Rough figures, taken from calculations and perturbed at random.

Entry for the F_O–Sb_Sn pair in rutile tin dioxide: approximate HSE06 pairing energy (neutral defects, > 0 is attractive) = about -0.90 eV.
Entry for the Mg_Si–Hᵢ pair in beta-silicon nitride: approximate HSE06 pairing energy (neutral defects, > 0 is attractive) = about 4.2 eV.
The pairing energy (neutral defects, > 0 is attractive) that approximate HSE06 assigns to the Mg_Hf–Mg_Hf pair in baddeleyite-type hafnia (remark: the host may rearrange around Mg_Hf–Mg_Hf(0)) is 0.82 eV.
The pairing energy (neutral defects, > 0 is attractive) for Li on Zn's site next to a vacancy of In in InGaZnO4 (P2/m, an ordered alloy) (remark: Li_Zn–v_In(0) can rearrange into a lower defect; the host may rearrange around Li_Zn–v_In(0); Li_Zn–v_In can rearrange into a lower defect; the host may rearrange around v_In(0)), according to approximate HSE06, is 0.2 eV.
Within the approximate HSE06 approximation, the pairing energy (neutral defects, > 0 is attractive) for the Cd_In–Zn_In pair in cubic indium phosphide (F4̄3m, No. 216) (remark: the host may rearrange around Cd_In–Zn_In(0)) takes the value about 0.3 eV.
Checked the approximate HSE06 pairing energy (neutral defects, > 0 is attractive) for the Va_O–Va_O pair in rhombohedral LAO and got 0.12 eV.
For Al on Si's site next to Se on Si's site in diamond cubic Si (Fd-3m), the pairing energy (neutral defects, > 0 is attractive) expected from approximate HSE06 is 1.85 eV.
Our approximate HSE06 estimate of the pairing energy (neutral defects, > 0 is attractive) for Ta on Hf's site next to interstitial H in HfZrO4 (Pc, an ordered alloy) is 2.3 eV.
Modelling Ge on Ga's site next to interstitial F in wurtzite GaN (P63mc) (remark: F_i can rearrange into a lower defect) with approximate HSE06, one finds that the pairing energy (neutral defects, > 0 is attractive) is about 3.09 eV.
Using approximate HSE06, we find that the pairing energy (neutral defects, > 0 is attractive) for O on N's site next to interstitial N in wurtzite AlN (P63mc) is 4.01 eV.
The predicted pairing energy (neutral defects, > 0 is attractive) for the Ge_Ga–S_N pair in hexagonal gallium nitride, using approximate HSE06, is -0.87 eV.
The approximate HSE06 pairing energy (neutral defects, > 0 is attractive) for the As_B–Hᵢ pair in zincblende boron arsenide is about 1.46 eV.
The short answer is that the approximate HSE06 pairing energy (neutral defects, > 0 is attractive) for Nb on Ti's site next to a vacancy of O in anatase TiO2 (I41/amd) is about -0.20 eV.
Modelling the Ga_Mg–Va_Mg pair in magnesium oxide (Fm3̄m, No. 225) with approximate HSE06, one finds that the pairing energy (neutral defects, > 0 is attractive) is 6.0 eV.
